Compound & Space group & Method & Lead of parallel spins over the best other order [meV per magnetic atom] \\
\hline
IrLiMn$_{2}$Pt$_{2}$ & P4/mmm & ML-r²SCAN & -217 \\
Cr$_{7}$HgO$_{48}$Sn$_{8}$TaTl$_{7}$ & C2 & ML-r²SCAN+U & -1 \\